Estimated by a model fitted to DFT

| compound | theory | W_sep [J m⁻²] |
|---|---|---|
| MAX-phase V₂GaC(0001)/hexagonal TaS₂(0001) junction | ML-r2SCAN+rVV10 | 3.26 |